{"formula": "bismuth", "sg": "R-3m", "case": "single germanium impurity atom", "xc": "ML-r²SCAN+rVV10", "dissolution energy from the elemental solute [eV]": 0.67}
{"formula": "non-crystalline 40.8Al2O3–40SiO2–19.2P2O5 (mol%)", "xc": "ML-r²SCAN with HSE06's shift", "remark": "a learned potential made the glass; this method failed a lab check", "estimated Tauc band gap [eV]": 6.75}
{"formula": "Cd3Tl on amorphous ZrO2", "xc": "ML-DFT (r2SCAN)", "remark": "a learned potential made the glass; this method failed a lab check", "metal gate effective work function [eV]": 3.89}
{"formula": "SrSb2O6", "sg": "P63/mcm", "case": "(11-20) surface", "xc": "ML-DFT (r2SCAN)", "surface energy per unit area [J/m²]": 1.13}
{"formula": "gallium(III) sulfide", "sg": "I41/amd", "xc": "ML-DFT (r2SCAN)", "εs": 13.9}
{"formula": "Si0.75Ge0.25/Si0.6875Ge0.1875Sn0.125 on Si0.15625Ge0.84375(001)", "xc": "ML-HSE06 with spin–orbit coupling", "remark": "this method failed a lab check", "conduction band offset ΔEc (positive if lower in Si0.75Ge0.25) [eV]": 0.23}
{"formula": "amorphous Si74Ge26 oxynitride with 65% N", "xc": "ML-DFT (r2SCAN)", "remark": "a learned potential made the glass", "static dielectric constant": 7.8}
{"formula": "AlZnGa2SbTe6", "sg": "P3", "xc": "ML-r²SCAN and r²SCAN+rVV10", "εs": 13.7}
{"formula": "NbO(AsO4)", "sg": "Cmc21", "xc": "ML-DFT (r2SCAN)", "estimated energy band gap [eV]": 3.44}
{"formula": "AlGaN2 (000-1) contacted by Mo2N", "xc": "ML-r²SCAN with HSE06 band edges", "remark": "this method failed a lab check", "Schottky barrier Φn [eV]": 2.35}
{"formula": "CdZn7S8", "sg": "F-43m", "case": "Zn migration by the vacancy mechanism, charge: 2, path: the easiest", "xc": "ML-HSE06 on a learned potential's paths", "activation barrier for hopping [eV]": 1.28}
{"formula": "cobalt", "sg": "Im-3m", "case": "single phosphorus impurity atom", "xc": "ML-DFT (r2SCAN)", "dissolution energy from the elemental solute [eV]": -0.67}
{"formula": "amorphous Si88Al12 oxynitride with 40% N", "xc": "ML-DFT (r2SCAN)", "remark": "a learned potential made the glass", "estimated band gap including tail states [eV]": 3.73}
{"formula": "Al7O10", "sg": "C2/m", "case": "O migration by the vacancy mechanism, charge: 1, path: the easiest", "xc": "ML-r²SCAN on a learned potential's paths", "activation barrier for hopping [eV]": 1.63}
{"formula": "Tl (0001) on top of Sr-terminated SrZrO3 (101)", "xc": "ML-r²SCAN+rVV10", "remark": "this method failed a lab check", "ideal work of separation (W_sep) [J/m²]": 0.59}
{"formula": "P2Se2S", "sg": "R-3m", "xc": "ML-r²SCAN+rVV10", "remark": "without LO-TO splitting", "highest phonon wavenumber at q = 0 (without LO–TO splitting) [cm⁻¹]": 362}
{"formula": "interface of β-AlIn0.25Ga0.75O3 with β-AlIn0.5Ga0.5O3 grown on β-In0.5Ga1.5O3(010)", "xc": "an ML model of a dielectric-dependent hybrid with spin–orbit coupling", "remark": "this method failed a lab check", "conduction band offset ΔEc (positive if lower in β-AlIn0.25Ga0.75O3) [eV]": -0.43}
{"formula": "Mg2AuO2Cl", "sg": "R-3m", "xc": "ML-hybrid DFT (HSE06)", "estimated energy band gap [eV]": 2.95}
{"formula": "Zn2BeSe3", "sg": "Cmc21", "case": "(100) surface, from the bulk band edges", "xc": "ML-hybrid DFT (HSE06)", "IP [eV]": 6.35}
{"formula": "K4SiSe4", "sg": "P-43n", "case": "(211) surface", "xc": "ML-DFT (r2SCAN)", "r2SCAN-calculated sulfur adsorption energy ΔE_S [eV]": -0.38}
{"formula": "CuBSe2 (110) with a hexagonal Co (0001) overlayer", "xc": "ML-r²SCAN+rVV10 with HSE06 band edges", "remark": "this method failed a lab check", "Schottky barrier Φn [eV]": 1.32}
{"formula": "Ca4Ga2SiGeN2", "sg": "P-43n", "case": "neutral N vacancy, N-rich", "xc": "ML-DFT (r2SCAN)", "energy of formation [eV]": 2.56}
{"formula": "silicon oxide phosphate", "sg": "R-3", "case": "point defect Mn_Si", "xc": "ML-hybrid DFT (HSE06)", "remark": "further charges may be stable", "(0/−1) acceptor level above the valence band [eV]": 1.99}
{"formula": "La2S", "sg": "Pnnm", "xc": "ML-DFT (r2SCAN)", "resistivity ρ at 300 K [μΩ cm]": 125}